Surrogate-model predictions

K2NiF4-structured Sr2TiO4(001)–RuAl(110) interface by surrogate r2SCAN+rVV10 (remark: this method failed a lab check: a work of adhesion's change between two substrates) => work of separation 0.98 J/m²
hexagonal HfB2(10-11)/rhombohedral RbLaS2(10-14) interface by surrogate r2SCAN+rVV10 (remark: this method failed a lab check: work of separation) => work of separation 1.33 J/m²
hexagonal Zr(0001)/tetragonal V3B2(201) interface by surrogate r2SCAN+rVV10 => work of separation 4.39 J/m²
hexagonal Re(10-11)/antifluorite K2Te(111) interface by surrogate r2SCAN+rVV10 (remark: this method failed a lab check: work of separation) => work of separation 0.85 J/m²
Cmcm ScGe(010) on R-3m AgScO2(0001) by surrogate r2SCAN+rVV10 (remark: this method failed a lab check: work of separation) => work of separation 1.69 J/m²
β-Mo2N(100)/trigonal Ti2O(01-11) interface by surrogate r2SCAN+rVV10 => work of separation 3.7 J/m²
Pm-3m HoTl(110) on Pnnm CrB4(101) by surrogate r2SCAN+rVV10 => work of separation 2.82 J/m²
B20 PdGa(111)/fcc Pb(100) interface by surrogate r2SCAN+rVV10 => work of separation 1.92 J/m²
α-Pa(110)/orthorhombic Ta5B6(010) interface by surrogate r2SCAN+rVV10 => work of separation 4.66 J/m²
orthorhombic YGe(001)/hexagonal MgB2(10-11) interface by surrogate r2SCAN+rVV10 => work of separation 1.73 J/m²
Ta(110) on MgB2(10−11) (aluminium diboride structure) by surrogate r2SCAN+rVV10 (remark: this method has passed no lab check, and failed one on pairs that react) => work of separation 4.11 J/m²
Td-WTe2(001)/hexagonal SrPd5(0001) interface by surrogate r2SCAN+rVV10 => work of separation 1.51 J/m²
I41md TaP(103) on Fm-3m ZrC(100) by surrogate r2SCAN+rVV10 => work of separation 1.87 J/m²
orthorhombic RuSb2(010)/β-SiB3(100) interface by surrogate r2SCAN+rVV10 => work of separation 2.75 J/m²
TiO2(101) (P4_2/mnm)/tetragonal La2Pd2O5(100) interface by surrogate r2SCAN+rVV10 => work of separation 1.56 J/m²
P-6m2 MoP(10-11) on Fm-3m CoSi2(110) by surrogate r2SCAN+rVV10 => work of separation 3.62 J/m²